Properties predicted by machine learning for possibly hypothetical materials (not calculations).

[ML-r²SCAN+rVV10 shifted to the HSE06 gap] C6H5FN2O2 in P2_1/c, No. 14: RI (long-wavelength limit) = 1.8
[ML-r2SCAN meta-GGA] SrFeSn2 in P-1: fractional change in magnetic moment per fractional change in volume = 0.5